Machine-learning estimates, not calculations

- InP (F-43m), migration of interstitial Hf, zinc-blende, charge +1: surrogate r2SCAN migration enthalpy 1.5 eV
- YF3 (Pnma), interstitial W with charge 0, orthorhombic: estimated r2SCAN migration barrier 1.27 eV
- CdTe, Sr_Cd + V_Cd complex in the -2 charge state, zinc-blende: ML-HSE06 migration energy 1.51 eV
- SiC (P63mc), Fe on Si moving with a neighbouring V_Si, q = -1, 4H: estimated r2SCAN migration energy 3.54 eV
- AlAs (F-43m), interstitial Ga in charge state -1, zinc-blende: surrogate r2SCAN hopping barrier for long-range diffusion 1.12 eV
- germanium, P on the Ge site paired with a Ge vacancy [+1]: ML-predicted HSE06 diffusion barrier 1.36 eV
- In2O3, 0 state of mobile interstitial Co, bixbyite: ML-predicted r2SCAN kinetic barrier to long-range diffusion 0.67 eV